We used a machine-learned model to estimate what the named method would give for every value below; these are not calculations or measurements. Some random noise has been added.

For the work of separation after relaxation for Pd(001) bonded to C-ended tungsten carbide-type WC(0001) with an amount of S equivalent to 2/3 ML in between (remark: this method has passed no lab check, and failed one on pairs that react), the surrogate r2SCAN+rVV10 value is about 1.80 J/m².
Turning to the Sr-on-Hf substitution and the V_Hf defect on neighbouring sites in HfZrO4 (Pc), the surrogate HSE06 pair dissociation energy (energy needed to split the neutral pair into isolated neutral defects) amounts to 0.47 eV.
Evaluating the relaxed separation work (lower of the values for leaving the impurity on the film or on the substrate) for Ag(111) deposited over F at a coverage of 0.93 ML on ZrN(001) (rock salt structure) (remark: this method has passed no lab check, and failed one on pairs that react) with surrogate r2SCAN+rVV10 gives 0.9 J/m².
With surrogate r2SCAN+rVV10, the relaxed interfacial work of separation for Au(111) on Pt-ended PtCoO2(0001) (delafossite structure) with 10.4 atoms of B per square nanometre trapped beneath the film (remark: this method has passed no lab check, and failed one on pairs that react) is about 2.4 J/m².
